Estimated by a model fitted to DFT

α-quartz SiO2 (P3221), Mg on Si's site next to interstitial Cu / estimated HSE (remark: shallow levels aren't counted) / (3-/-) transition level above the valence band 7.49 eV
theta-Al2O3 (C2/m), W on Al's site next to a vacancy of O / estimated HSE (remark: shallow levels aren't counted) / (3+/4+) transition level above the valence band 1.81 eV
aluminum arsenide (AlAs), pair made of a nitrogen substitutional on arsenic and an aluminum interstitial / ML-HSE (remark: shallow levels aren't counted) / (+/3+) transition level above the valence band 0.47 eV
cubic Y2O3 (Ia-3), Zn on Y's site next to interstitial N / ML-HSE (remark: shallow levels aren't counted) / (2-/-) double acceptor level above the valence band 3.13 eV
β-Si3N4 (P63/m), pair made of a carbon substitutional on nitrogen and a calcium substitutional on silicon / ML-estimated HSE (remark: shallow levels aren't counted) / (2+/3+) triple donor level above the valence band 0.3 eV
rhombohedral perovskite AlLaO3, pair made of a calcium substitutional on lanthanum and a titanium substitutional on lanthanum / surrogate HSE (remark: shallow levels aren't counted) / (0/+) donor level above the valence band 0.3 eV
aluminum nitride (AlN), pair made of an indium substitutional on aluminum and a nitrogen antisite on the aluminum site / surrogate HSE (remark: shallow levels aren't counted) / (3-/2-) triple acceptor level above the valence band 4.6 eV
hafnium zirconium oxide (HfZrO4) (Pc), pair made of an aluminum substitutional on zirconium and a boron substitutional on zirconium, ordered alloy phase / ML-predicted HSE (remark: shallow levels aren't counted) / (2-/0) transition level above the valence band 1.52 eV
rutile SnO2, pair made of an arsenic substitutional on tin and an iodine substitutional on oxygen / surrogate HSE (remark: shallow levels aren't counted) / (0/2+) transition level above the valence band 2.17 eV
gallium nitride (GaN), pair made of a rhenium substitutional on gallium and a gallium interstitial / ML-predicted HSE (remark: shallow levels aren't counted) / (3+/4+) transition level above the valence band 0.56 eV
beta-Ga2O3 (C2/m), pair made of an arsenic substitutional on gallium and nitrogen at an interstitial site / ML-HSE (remark: shallow levels aren't counted) / (+/3+) transition level above the valence band 1.51 eV
BN (F-43m), pair made of an iron substitutional on boron and a silicon substitutional on boron / estimated HSE (remark: shallow levels aren't counted) / (0/+) donor level above the valence band 3.1 eV
zinc-blende CdTe (F-43m), Re on Cd's site next to interstitial Ni / estimated HSE (remark: shallow levels aren't counted) / (+/2+) double donor level above the valence band 0.17 eV
2H-WS2 (P63/mmc), Zn on W's site next to interstitial H / ML-estimated HSE (remark: shallow levels aren't counted) / (-/0) acceptor level above the valence band 0.11 eV
indium gallium zinc oxide (InGaZnO4) (P2/m), pair made of an antimony substitutional on zinc and an yttrium substitutional on gallium, ordered alloy phase / ML-predicted HSE (remark: shallow levels aren't counted) / (2+/3+) triple donor level above the valence band 2.05 eV
C (Fd-3m), pair made of beryllium on a lattice site and beryllium on a lattice site / ML-HSE (remark: shallow levels aren't counted) / (3-/2-) triple acceptor level above the valence band 4.95 eV
monoclinic ZrO2 (P21/c), pair made of a carbon substitutional on zirconium and a titanium substitutional on zirconium / ML-estimated HSE (remark: shallow levels aren't counted) / (-/0) acceptor level above the valence band 3.75 eV
2H-WSe2, pair made of a tin substitutional on tungsten and a missing tungsten atom / estimated HSE (remark: shallow levels aren't counted) / (-/0) acceptor level above the valence band 0.28 eV
monoclinic HfO2 (P21/c), C on Hf's site next to S on O's site / ML-HSE (remark: shallow levels aren't counted) / (4+/6+) transition level above the valence band 0.84 eV
wurtzite BeO, pair made of cobalt at an interstitial site and sodium at an interstitial site / ML-HSE (remark: shallow levels aren't counted) / (2+/3+) triple donor level above the valence band 3.08 eV
Si, pair made of silver on a lattice site and oxygen at an interstitial site / ML-HSE (remark: shallow levels aren't counted) / (-/0) acceptor level above the valence band 0.79 eV
molybdenite (MoS2) (P63/mmc), pair made of a gallium substitutional on molybdenum and a missing sulfur atom / ML-predicted HSE (remark: shallow levels aren't counted) / (3-/2-) triple acceptor level above the valence band 1.31 eV
zinc-blende SiGe, pair made of a carbon substitutional on silicon and a fluorine substitutional on silicon, ordered alloy phase / ML-predicted HSE (remark: shallow levels aren't counted) / (-/0) acceptor level above the valence band 0.8 eV
magnesium oxide (MgO), pair made of a phosphorus substitutional on oxygen and a missing magnesium atom / surrogate HSE (remark: shallow levels aren't counted) / (3+/5+) transition level above the valence band 0.56 eV